{"formula": "BaBiO2(NO3)", "sg": "Imm2, no. 44", "xc": "ML-r2SCAN+rVV10", "cohesive energy [eV/atom]": 4.50}
{"formula": "TaNb2Pb", "sg": "F-43m, no. 216", "xc": "ML-DFT-r2SCAN", "cohesive energy [eV/atom]": 5.69}
{"formula": "Ti5Al6Zn6Cr3", "sg": "P63/mmc, no. 194", "xc": "ML-DFT-r2SCAN", "cohesive energy [eV/atom]": 3.45}
{"formula": "Co5Cu7", "sg": "P6122, no. 178", "xc": "ML-DFT-r2SCAN", "cohesive energy [eV/atom]": 4.17}
{"formula": "CaLa3Y2Se6", "sg": "C2/m, no. 12", "xc": "ML-r2SCAN+rVV10", "cohesive energy [eV/atom]": 5.53}
{"formula": "Ag2AlBTe4", "sg": "P21/c, no. 14", "xc": "ML-DFT-r2SCAN", "cohesive energy [eV/atom]": 3.20}
{"formula": "CaLa4Sb4Te", "sg": "P4/nmm, no. 129", "xc": "ML-DFT-r2SCAN", "cohesive energy [eV/atom]": 4.61}
{"formula": "Sc2Zn7", "sg": "P-3m1, no. 164", "xc": "ML-DFT-r2SCAN", "cohesive energy [eV/atom]": 2.31}
{"formula": "C11H11AgN2O3S", "sg": "P-1", "xc": "ML-r2SCAN+rVV10", "cohesive energy [eV/atom]": 4.83}
{"formula": "Zr11MnSnRu3N16", "sg": "I4/mmm", "xc": "ML-DFT-r2SCAN", "cohesive energy [eV/atom]": 6.55}
{"formula": "La2Ag4Al3In", "sg": "P-4m2", "xc": "ML-DFT-r2SCAN", "cohesive energy [eV/atom]": 3.60}
{"formula": "Tl4ZnI4Br6", "sg": "R32", "xc": "ML-r2SCAN+rVV10", "cohesive energy [eV/atom]": 2.40}
{"formula": "BaBe3O4", "sg": "P-62c, no. 190", "xc": "ML-DFT-r2SCAN", "cohesive energy [eV/atom]": 6.06}
{"formula": "Fr2TlInF6", "sg": "Fm-3m, no. 225", "xc": "ML-DFT-r2SCAN", "cohesive energy [eV/atom]": 3.88}
{"formula": "Cs3LuSiSnC24", "sg": "I4/mmm, no. 139", "xc": "ML-DFT-r2SCAN", "cohesive energy [eV/atom]": 6.54}
{"formula": "TlGaTeBr6", "sg": "P312, no. 149", "xc": "ML-r2SCAN+rVV10", "cohesive energy [eV/atom]": 2.50}
{"formula": "Zr2Mn3", "sg": "Fdd2", "xc": "ML-DFT-r2SCAN", "cohesive energy [eV/atom]": 4.32}
{"formula": "ScTaMo2C3", "sg": "Cm, no. 8", "xc": "ML-DFT-r2SCAN", "cohesive energy [eV/atom]": 7.07}
{"formula": "Yb2AlTaO6", "sg": "P21/c", "xc": "ML-DFT-r2SCAN", "cohesive energy [eV/atom]": 6.58}
{"formula": "K2TiO2S", "sg": "C2/c", "xc": "ML-DFT-r2SCAN", "cohesive energy [eV/atom]": 4.87}
{"formula": "La2PaGeF6", "sg": "P4/mmm, no. 123", "xc": "ML-DFT-r2SCAN", "cohesive energy [eV/atom]": 5.86}
{"formula": "FeOsRh2In2", "sg": "Cmmm, no. 65", "xc": "ML-DFT-r2SCAN", "cohesive energy [eV/atom]": 4.88}
{"formula": "KRb3Tl12S8", "sg": "C2/m", "xc": "ML-r2SCAN+rVV10", "cohesive energy [eV/atom]": 2.99}
{"formula": "Au2PdPtSn2", "sg": "P-4m2, no. 115", "xc": "ML-DFT-r2SCAN", "cohesive energy [eV/atom]": 4.14}
{"formula": "Ni3RuCu", "sg": "P-1, no. 2", "xc": "ML-DFT-r2SCAN", "cohesive energy [eV/atom]": 4.74}
{"formula": "ZrGaAlSi", "sg": "I-4m2, no. 119", "xc": "ML-DFT-r2SCAN", "cohesive energy [eV/atom]": 4.64}
{"formula": "Mg2Ti3Cu2SiRh", "sg": "I4/mmm, no. 139", "xc": "ML-DFT-r2SCAN", "cohesive energy [eV/atom]": 4.33}
{"formula": "Pd3Cu2Zn", "sg": "P4/mmm, no. 123", "xc": "ML-DFT-r2SCAN", "cohesive energy [eV/atom]": 3.90}
{"formula": "Hf2NiTe5", "sg": "Cmcm", "xc": "ML-r2SCAN+rVV10", "cohesive energy [eV/atom]": 4.60}
{"formula": "Pd8Zn6S", "sg": "P4/mmm, no. 123", "xc": "ML-DFT-r2SCAN", "cohesive energy [eV/atom]": 3.46}
{"formula": "Mg3RhMo2Sn3", "sg": "Cmc21, no. 36", "xc": "ML-DFT-r2SCAN", "cohesive energy [eV/atom]": 3.69}
{"formula": "Li4CdSn2Te3Se4", "sg": "C2, no. 5", "xc": "ML-r2SCAN+rVV10", "cohesive energy [eV/atom]": 3.17}